Estimated by a model fitted to DFT

surrogate r2SCAN+rVV10 gives P-42_1m barium trisulfide (101) grown on F-43m gallium arsenide (111)B an interfacial work of separation of 0.9 J m⁻².

surrogate r2SCAN+rVV10 predicts that P-3m1 CaCd2Sb2(01-11) grown on R-3c neodymium aluminate (10-14) has an interfacial work of separation of 0.65 J m⁻².

surrogate r2SCAN+rVV10 gives Fm-3m lithium antimonide (100) grown on Pnma germanium selenide (100) an interfacial work of separation of 0.74 J m⁻².

surrogate r2SCAN+rVV10 predicts that Fm-3m SrO(100) on Fm-3m LiI(110) has an interfacial work of separation of 0.43 J m⁻².

surrogate r2SCAN+rVV10 gives R3m indium monoselenide (0001) grown on R-3m Ba3Nb2O8(0001) an interfacial work of separation of 0.24 J m⁻².

surrogate r2SCAN+rVV10 gives P-3m1 magnesium iodide (0001) grown on I4/mmm lanthanum oxytelluride (101) an interfacial work of separation of 0.24 J m⁻².

surrogate r2SCAN+rVV10 predicts that Cmc2_1 potassium triselenide (100) grown on R3m germanium telluride (11-20) has an interfacial work of separation of 0.56 J m⁻².

surrogate r2SCAN+rVV10 gives P6/mmm La10Si8O3(10-10) grown on P2_1/c molybdenum dioxide (10-1) an interfacial work of separation of 2.05 J m⁻².

surrogate r2SCAN+rVV10 gives I-4 Ni3P(110) on Im-3m Ir3Ge7(110) an interfacial work of separation of 2.32 J m⁻².

surrogate r2SCAN+rVV10 gives Pm-3m ruthenium aluminide (110) grown on P6_3/mmc ruthenium(10-10) an interfacial work of separation of 4.84 J m⁻².

surrogate r2SCAN+rVV10 gives C2/m niobium diarsenide (20-1) grown on P2_1/m molybdenum ditelluride (001) an interfacial work of separation of 0.53 J m⁻².

surrogate r2SCAN+rVV10 predicts that P4/mmm TiAl(001) on F-43m ZnSe(110) (remark: this method failed a lab check: work of separation) has an interfacial work of separation of 2.67 J m⁻².

surrogate r2SCAN+rVV10 gives Pmmn ruthenium diboride (100) grown on P3_121 tellurium(10-10) (remark: this method failed a lab check: work of separation) an interfacial work of separation of 1.64 J m⁻².

surrogate r2SCAN+rVV10 predicts that Fm-3m Rh2P(110) on P4/mcc NbTe4(110) has an interfacial work of separation of 1.37 J m⁻².

surrogate r2SCAN+rVV10 predicts that Imma Ca3GeO(110) grown on Fm-3m calcium fluoride (111) has an interfacial work of separation of 0.9 J m⁻².

surrogate r2SCAN+rVV10 predicts that P63/mmc V2GaC(0001) on R-3m Al4C3(0001) (remark: this method failed a lab check: work of separation) has an interfacial work of separation of 2.4 J m⁻².